Surrogate-model predictions

| compound | space group | case | theory | remark | result |
|---|---|---|---|---|---|
| theta-Al2O3 | C2/m | Be-on-Al substitution paired with As substituting for Al at nearest-neighbour distance | estimated HSE06 | - | binding energy (positive if they attract) (between neutral defects) 2.81 eV |
| molybdenite (MoS2) | P63/mmc | Mg_Mo-Li_i complex | estimated HSE06 | - | defect-pair binding energy for Mg_Mo(-2) + Li_i(+1) → Mg_Mo–Li_i(-1) 1.03 eV |
| InGaZnO4 | P2/m | La occupying one Ga site and a vacancy on the O sublattice side by side, an ordered alloy | ML-HSE06 | shallow levels aren't counted | +2/0 level relative to the VBM 2.65 eV |
| monoclinic HfO2 | P21/c | Y at a site normally held by Hf directly beside one Ag atom in place of a host Hf atom | estimated HSE06 | shallow levels aren't counted | transition level above valence band (-1/-2) 1.25 eV |
| zinc-blende ZnTe | - | Si_Zn-Ta_Zn complex | surrogate HSE06 | shallow levels aren't counted | transition level for +1/0 relative to the VBM 1.68 eV |
| wurtzite aluminum nitride | - | interstitial vanadium atom complexed with carbon substituting for nitrogen | ML-predicted DFT-HSE06 | shallow levels aren't counted | charge-state transition level (0/−) under the CBM 0.48 eV |
| zircon, ZrSiO4 | - | first-neighbour pair formed by Be occupying one Zr site and a single Sb atom replacing Zr | surrogate HSE06 | - | binding energy of the neutral pair 3.91 eV |
| bulk hexagonal BN | - | Mn substituting for B immediately neighbouring the C-on-N substitution | ML-HSE06 | - | fixed-charge binding energy (q = -2) -1.06 eV |
| hafnon, HfSiO4 | - | W on the Hf sublattice in the first coordination shell of one H atom in an interstitial position | ML-estimated HSE06 | - | binding energy for all-neutral constituents 2.03 eV |
| ZB InP | - | Ga_P-Se_P complex | estimated HSE06 | - | pair binding energy (Ga_P(0) + Se_P(+1) → Ga_P–Se_P(+1)) 0.17 eV |
| diamond-cubic Ge | Fd-3m | complex of Cu at an interstitial site and P on the Ge sublattice at nearest-neighbour separation | estimated HSE06 | shallow levels aren't counted | charge transition level (+2/0) below the conduction band minimum 0.22 eV |
| β-Ga2O3 | C2/m | substitutional Mo on the Ga sublattice beside Li on the Ga site | ML-HSE06 | shallow levels aren't counted | location of ε(-1/-2) above the valence band edge 4.08 eV |
| 4H-SiC | - | Se_C-V_Si complex | estimated HSE06 | - | pair binding energy for a Fermi level at mid-gap 4.07 eV |
| C (carbon) | Fd-3m | interstitial vanadium next to a platinum substitutional | estimated HSE06 | - | pairing energy for (Pt<sub>C</sub>–vanadium<sub>i</sub>)[1+] from Pt<sub>C</sub>[0] + vanadium<sub>i</sub>[1+] (energy cost of separating the pair) 3.34 eV |
| hexagonal GaN | - | first-neighbour pair formed by substitutional Si on the N site and B substituting for Ga | ML-estimated HSE06 | shallow levels aren't counted | 0/-1 ionization level above the VBM 1.7 eV |
| sinoite (Si2N2O) | - | C_O-In_Si complex | ML-estimated HSE06 | - | fixed-charge binding energy (q = +3) 2.96 eV |